About these data: all values are estimated by a machine-learned model of the named method and are neither calculated nor measured. Some random noise has been added.

For a monovacancy with two S substituted in its first shell in germanium with Mn at an interstitial site attached, the interstitial detachment energy (cost of moving the added interstitial far from the cluster, all species neutral) at the ML-predicted HSE06 level of theory is about 2.82 eV.
For the dopant-decorated vacancy Be3SeV in silicon, the vacancy-dopant cluster binding energy (amount by which the neutral cluster lies below all its isolated neutral parts) expected from ML-predicted HSE06 is 7.2 eV.
With ML-predicted HSE06, the interstitial trapping energy (energy before capture minus energy after, neutral charge states throughout) for interstitial Ag held at the dopant-decorated vacancy Be3V in silicon is 3.69 eV.
For the neutral-pair binding energy (positive when the pair is more stable than its separate neutral parts) of one Fe atom in an interstitial position immediately neighbouring In occupying one Ge site in germanium, ML-predicted HSE06 yields about 1.3 eV.
Result for the nearest-neighbour pair of the P-on-Si substitution and Hf occupying one Si site in silicon, ML-predicted HSE06 level, binding energy (neutral pair relative to its separate neutral parts, positive if bound): 1.1 eV.
The entry for Zr at an interstitial site directly beside an extra Ti atom between lattice sites in silicon records the ML-predicted HSE06 neutral-pair binding energy (positive when the pair is more stable than its separate neutral parts) as about 1.3 eV.
The defect-defect binding energy that ML-predicted HSE06 assigns to Mn at an interstitial site in the first coordination shell of substitutional Al on the Ge site in SiGe, ordered as zinc blende (the real alloy is random) (remark: all defects neutral) is 0.9 eV.
With exchange and correlation described by ML-predicted HSE06, the pairing energy (isolated neutral defects minus neutral pair, positive if bound) for an extra Hf atom between lattice sites next to N at a site normally held by Ge in SiGe is about 2.8 eV.
Estimated binding energy (separated minus paired, all defects neutral) for an extra vanadium atom between lattice sites immediately neighbouring one Ti atom in an interstitial position in Si (Fd-3m) (ML-predicted HSE06): 1.4 eV.
